| crystal | symmetry | system | theory | defect formation energy [eV] |
|---|---|---|---|---|
| Ir₂Bi₂O₇ | Fd3̄m | neutral missing oxygen atom, O-rich | ML-r²SCAN | 2.29 |